# Approximate values from a learned model for possibly hypothetical materials (not simulated directly)

With ML-r²SCAN, we obtain for Al12 Ga1 Mg16 (Cm, No. 8) a volume of 19.6 Å³ per atom.
With ML-r²SCAN, we obtain for La1 Pt2 V4 (P42/mnm, No. 136) a volume of 17.2 Å³ per atom.
Calculations on Mg8 O32 Se7 W1 (Cm, No. 8) with ML-r2SCAN0 yield a volume of 12.9 Å³ per atom.
With ML-r²SCAN, we obtain for Ga2 Ni9 Sn1 (P4/mmm, No. 123) a volume of 11.5 Å³ per atom.
With ML-r²SCAN, we obtain for Al1 Si1 W6 (Pm-3, No. 200) a volume of 15.0 Å³ per atom.
Calculations on Ag2 Bi2 Pd1 (C2/m, No. 12) with ML-r²SCAN yield a volume of 22.2 Å³ per atom.
With ML-r²SCAN, we obtain for Ag3 Bi3 Ge1 S8 (R-3m, No. 166) a volume of 22.4 Å³ per atom.
Calculations on Cs3Tl3P2O8 (P63) with ML-r²SCAN yield a volume of 22.6 Å³ per atom.
Calculations on Zn2HfGa (P63/mmc) with ML-GGA-PBEsol yield a volume of 15.9 Å³ per atom.
With ML-r2SCANh, we obtain for Fe2 O5 V1 (C2/c, No. 15) a volume of 11.0 Å³ per atom.
Calculations on Fe1 Pb2 Ru1 Sc13 Zn15 (P2/m, No. 10) with ML-r²SCAN yield a volume of 18.3 Å³ per atom.
Calculations on La1 Mo1 Te4 (P21/c, No. 14) with ML-HSE yield a volume of 30.4 Å³ per atom.